Surrogate-model predictions

B on Hf's site next to interstitial Ni in HfO2 (Pca21) was studied in ML-estimated HSE06, where its Eb ((B(Hf)–Ni(i))^{+1} from B(Hf)^{-1} + Ni(i)^{+2}, energy cost of separating the pair) equals 2.07 eV.